Surrogate-model predictions

estimated r²SCAN+rVV10 predicts that P63/mmc Os(0001) covered by R-3m MoB2(10-14) has an ideal work of separation of 4.37 J m-2. estimated r²SCAN+rVV10 gives P63/mcm Hf5Si3(10-10) on Fm-3m CaS(100) (remark: this method failed a lab check: work of separation) an ideal work of separation of 1.37 J m-2. estimated r²SCAN+rVV10 predicts that Cmcm ScGe(111) covered by P4/nmm TaMoN(001) has an ideal work of separation of 1.37 J m-2. estimated r²SCAN+rVV10 predicts that P-1 Ca2V2O7(100) covered by Cmc21 Si2N2O(110) has an ideal work of separation of 1.96 J m-2. estimated r²SCAN+rVV10 gives Pnma LaScO3(100) covered by Pm-3m HfRu(110) (remark: this method failed a lab check: work of separation) an ideal work of separation of 2.32 J m-2. estimated r²SCAN+rVV10 gives Fm-3m Al(100) covered by C2/m NbSb2(10-1) an ideal work of separation of 1.12 J m-2. estimated r²SCAN+rVV10 predicts that Immm LiC(101) covered by Fm-3m Al(111) (remark: this method failed a lab check: work of separation) has an ideal work of separation of 0.41 J m-2. estimated r²SCAN+rVV10 gives Immm LiC(101) on P-4m2 Si3Ge(110) [diamond structure (100)] an ideal work of separation of 0.48 J m-2. estimated r²SCAN+rVV10 gives I-42d CuBSe2(101) covered by R-3c LaCuO3(11-20) (remark: this method failed a lab check: work of separation) an ideal work of separation of 1.42 J m-2. estimated r²SCAN+rVV10 gives P-43m Cu3TaSe4(110) on Pm-3m KMgF3(110) an ideal work of separation of 0.56 J m-2. estimated r²SCAN+rVV10 predicts that Fddd TiGe2(111) covered by Pnma HfSi(001) has an ideal work of separation of 2.21 J m-2. estimated r²SCAN+rVV10 predicts that Pnnm RuAs2(101) covered by Fm-3m TbTe(100) (remark: this method failed a lab check: work of separation) has an ideal work of separation of 1.78 J m-2. estimated r²SCAN+rVV10 predicts that I-42d CuGaSe2(110) on Fm-3m Li3Sb(110) has an ideal work of separation of 0.72 J m-2. estimated r²SCAN+rVV10 predicts that Pm-3m FeNi3(100) covered by Pm-3m LuPd(110) has an ideal work of separation of 3.76 J m-2. estimated r²SCAN+rVV10 gives P-4m2 Ga2AsP(100) [zincblende (110)] covered by Ia-3 Pr2O3(110) an ideal work of separation of 1.54 J m-2. estimated r²SCAN+rVV10 gives R-3m PdCoO2(01-12) on R-3m RbLaO2(0001) (remark: this method failed a lab check: work of separation) an ideal work of separation of 0.57 J m-2. estimated r²SCAN+rVV10 gives Im-3m W(110) covered by I4/mcm Zr2Ni(110) an ideal work of separation of 4.65 J m-2. estimated r²SCAN+rVV10 gives P4/mmm TiAl(101) covered by Pm-3n Nb3Sn(111) an ideal work of separation of 3.24 J m-2. estimated r²SCAN+rVV10 predicts that P42/mnm Ti2N(111) covered by Fm-3m Ir(111) has an ideal work of separation of 5.61 J m-2. estimated r²SCAN+rVV10 gives F-43m TiPtGe(100) covered by I4/mmm SrGa4(112) (remark: this method failed a lab check: work of separation) an ideal work of separation of 2.33 J m-2. estimated r²SCAN+rVV10 predicts that R-3m NaYS2(0001) covered by R-3m KYS2(0001) has an ideal work of separation of 1.39 J m-2. estimated r²SCAN+rVV10 gives P-3m1 ThCu2P2(0001) covered by Cmcm BaZnOS(011) an ideal work of separation of 0.82 J m-2. estimated r²SCAN+rVV10 predicts that Pnma MgB4(100) covered by R-3 ZnGeO3(0001) has an ideal work of separation of 1.43 J m-2. estimated r²SCAN+rVV10 gives F-43m GaN(110) covered by P42/mnm V8N(110) (remark: this method failed a lab check: work of separation) an ideal work of separation of 3.29 J m-2. estimated r²SCAN+rVV10 predicts that I41/a BaAu2O4(112) covered by Fd-3m Si(110) has an ideal work of separation of 4.32 J m-2. estimated r²SCAN+rVV10 gives Fm-3m TiN(100) covered by Pm-3n V3Si(110) an ideal work of separation of 3.33 J m-2. estimated r²SCAN+rVV10 predicts that a film of Ca(111) on scheelite-type CaMoO4(001) (remark: this method failed a lab check: a work of adhesion's change between two substrates) has an ideal work of separation of 1.25 J m-2. estimated r²SCAN+rVV10 gives P42/mnm RuO2(110) covered by Pm-3m TiRe(110) an ideal work of separation of 4.61 J m-2. estimated r²SCAN+rVV10 predicts that Pm-3n Cr3Si(110) covered by Cmcm Pd3S(001) has an ideal work of separation of 4.4 J m-2. estimated r²SCAN+rVV10 gives Pm-3m ThTe(110) covered by C2/m Pt3Si(11-1) an ideal work of separation of 2.93 J m-2. estimated r²SCAN+rVV10 gives Pnnm PtO2(100) on R-3c LaAlO3(10-14) an ideal work of separation of 3.02 J m-2. estimated r²SCAN+rVV10 predicts that I41/a BaAu2O4(110) covered by Fm-3m VH2(111) (remark: this method failed a lab check: work of separation) has an ideal work of separation of 2.02 J m-2.